SnHgSe (space group Cmme)
functional: ML-r2SCAN meta-GGA
G: 10.6 GPa

amorphous La68As32 oxynitride with 16% N
functional: an ML model of a learned potential
volumetric mass density: 5.60 g/cm³

CuMn2B6 (space group Cmcm)
functional: ML-HSE06 hybrid DFT
predicted energy band gap: 0.00 eV

amorphous Si69C26O5 at 2.910 g/cm³
functional: ML-r2SCAN+rVV10
remark: a learned potential made the glass
Young's modulus: 206 GPa

melt-quenched amorphous Se-Ge-Te (35 at.% Ge and 18 at.% Te, balance Se)
functional: ML-r2SCAN+D3
remark: a learned potential made the glass
formation energy: -0.11 eV per atom

Co2MnN3 (space group I-4m2)
functional: ML-r2SCAN meta-GGA
plasma frequency: 2.66 eV

NdGa2(10-11) (P6/mmm) grown on Ti3O(0001) (P-31c)
functional: ML-r2SCAN+rVV10
remark: this method failed a lab check
work of separation: 3.04 J/m^2

monolayer PdSe2 on ZrTe2
functional: ML-r2SCAN+rVV10
unrelaxed separation energy per unit area: 0.26 J/m^2

Ga14Mg3O24 (space group Cm)
functional: ML-DD-RSH-CAM
predicted energy band gap: 5.82 eV

Li3Ga4Al2 (space group P-3m1), (11-20) surface
functional: ML-RPBE
ΔE_Cl (RPBE): -1.55 eV

In0.25Ga0.75As0.1875Sb0.8125/In0.125Al0.6875Ga0.1875Sb interface (substrate: GaSb(001))
functional: ML-HSE06+SOC
remark: this method failed a lab check
CBO (In0.125Al0.6875Ga0.1875Sb − In0.25Ga0.75As0.1875Sb0.8125): 0.75 eV

Bi2Cr3O8 (space group P63mc), neutral Cr vacancy, Cr-rich
functional: ML-r2SCAN+U
formation energy: 6.61 eV

melt-quenched amorphous strontium lanthanum aluminum oxide (La/(Sr+La+Al) = 0.26, Al/(Sr+La+Al) = 0.15)
functional: ML-r2SCAN+rVV10
remark: a learned potential made the glass
Young's modulus: 62 GPa

BiPO4(0001) (P3_121) with a Ge(100) (Fd-3m) overlayer
functional: ML-r2SCAN+rVV10 with HSE06 band edges
VBO (Ge − BiPO4): 3.33 eV

In5AgLa (space group I4/mmm)
functional: ML-HSE06 hybrid DFT
predicted energy band gap: 0.00 eV

Sn6Ag3As (space group Pmc2_1), (010) face
functional: ML-r2SCAN meta-GGA
γ_surf: 0.48 J/m^2